Estimates, from a fitted model

CaMgGe2O6 (RT): ML-estimated v_T = 3.6 km/s